Predictions of a model fitted to DFT for possibly hypothetical materials (not simulated directly).

- Bi2CuO6V in P2_1/c: ML-r2SCAN+U shifted to the HSE06 gap refractive index n (λ = 589 nm) 2.93
- Al2MgS4 in I422: ML-r2SCAN shifted to the HSE06 gap refractive index n (λ = 589 nm) 2.24
- BiCl2I in Cm: ML-r2SCAN+rVV10 shifted to the HSE06 gap refractive index n (λ = 589 nm) 2.40
- CsNaSe3Sn in Cmcm: ML-r2SCAN+rVV10 shifted to the HSE06 gap refractive index n (λ = 589 nm) 2.41
- AgCl5CsFe in Pna2_1: ML-r2SCAN+U+rVV10 shifted to the HSE06 gap refractive index n (λ = 589 nm) 1.97
- CdZnSb4 in F222: ML-r2SCAN+rVV10 shifted to the HSE06 gap refractive index n (λ = 589 nm) 5.06
- BaClMnO2 in Cmcm: ML-r2SCAN+U shifted to the HSE06 gap refractive index n (λ = 589 nm) 1.83
- GeHfMgO4 in Imma: ML-r2SCAN+U shifted to the HSE06 gap refractive index n (λ = 589 nm) 2.15
- La2O4Os in P2_1/m: ML-r2SCAN shifted to the HSE06 gap refractive index n (λ = 589 nm) 2.66
- Cl4CuF2Pb in Pm: ML-r2SCAN shifted to the HSE06 gap refractive index n (λ = 589 nm) 2.04
- F10K4Ni3 in Cmce: ML-r2SCAN+U shifted to the HSE06 gap refractive index n (λ = 589 nm) 1.48
- Ga2Li2O4 in P2_1/c: ML-r2SCAN shifted to the HSE06 gap refractive index n (λ = 589 nm) 1.72